{"formula": "SrBiO3", "sg": "R3", "xc": "ML-DFT (r2SCAN)", "hole mass [m_e]": 8.3}
{"formula": "Ba in Cu at 750 K", "xc": "ML-DFT (r2SCAN)", "free energy of segregation to grain boundaries [eV]": -2.28}
{"formula": "In0.3125Ga0.6875P/In0.375Al0.625As0.4375Sb0.5625 on GaAs(001)", "xc": "ML-HSE06 + spin-orbit coupling", "remark": "this method failed a lab check", "electron barrier from the first layer into the second [eV]": -0.13}
{"formula": "Y2Ni4Zn5", "sg": "Fmmm", "xc": "ML-hybrid DFT (HSE06)", "predicted band gap [eV]": 0.00}